Estimates, from a fitted model

Columns: ML-estimated average volume per atom [Å³]; ML-estimated compression modulus [GPa]; ML-estimated Hill shear modulus [GPa]
SrEu3Y2Te4Se3, 31.4 44 24.1
AuNiGe (gold nickel germanide), 14.50 150 37.5
BiI4KO12, 16.18 33 17.2
TaTlH2F10 (P21/c), 13.27 16 8.6
SbFeN6Cl3, 20.6 16 9.5
CaMnO2, 12.30 130 67
NdGaCs0.8Pb1.2O7 (P2_1/c), 15.55 100 40.2
Sm5S2H10Cl2 (P21/c), 14.11 53 36.9
Cr3Se2 (chromium selenide), 16.10 79 36.8
Li4Al3Si3BrO12, 13.28 80 40.8
KMo3I4Br3, 33.3 15 6.7
NaInP2S7, 23.6 21 11.2
CrH6BC4Cl2F5, 12.84 11 6.5
Y2Al2I, 25.8 57 35.8
Rb2ZnMo4H4O16, 14.63 29 14.4
Ca3Zn2Cu2Ge4, 19.67 64 42.6